CuPtTa2(001) surface in Pmm2 by ML-r2SCAN -> work function 4.80 eV